Learned estimates of DFT results (not first-principles results).

## AgZn2InSe4 [I-42m]
ML-r²SCAN shifted to the HSE06 gap results
efficiency of an ideal solar cell 0.5 μm thick by direct absorption: 28.4 %

## Zr3Cu2Ni [P4/mmm]
ML-r2SCAN results
interband ε2 (1 eV): 39.7

## KRbCd4Cl10 [P2_1]
ML-r²SCAN, of the electrons alone, at long wavelengths results
refractive index: 1.75

## Tc3AuO [Cmcm]
ML-r2SCAN results
cohesive energy: 5.31 eV/atom

## Ba2CeAu3 [Cmmm]
ML-r2SCAN results
absorption of a small sphere in water (400 to 700 nm): 35.5 μm²/μm³

## Pa3Pd7P4 [R-3m]
ML-r2SCAN results
predicted band gap with spin-orbit coupling: 0.00 eV

## Zr3Ta2Mn4Fe6Cu3 [I4mm]
ML-r2SCAN results
cohesive energy: 4.82 eV/atom

## PaSnAg [P6_3/mmc]
ML-r2SCAN results
volume: 23.6 Å³ per atom

## Ca3CrN3 [Cmcm]
ML-r2SCAN results
largest atomic moment: 0.75 μB

## Ti8C2N5 [Immm]
ML-r2SCAN results
cohesive energy: 6.79 eV/atom

## FeRh3Zn [C2/c]
ML-r2SCAN results
formation energy with spin-orbit coupling: -0.20 eV/atom

## Ba5Al4FeCo8Si10 [Cm]
ML-r2SCAN results
interband ε2 (0.5 eV): 36.9

## La2VMo2 [I4/mmm]
ML-r2SCAN results
size of the spin polarisation at Fermi level: 0.8 %

## Na2CuAsS4 [I-4]
ML-DD-r²SCANH with spin-orbit coupling results
excess of the least direct gap over the band gap by DD-r2SCANH: 0.014 eV

## La2PtSe [Cmcm]
ML-r2SCAN results
net moment: 0.000 μB per atom

## SiRuP4 [P2/m]
ML-r²SCAN shifted to the HSE06 gap results
birefringence at long wavelengths: 0.243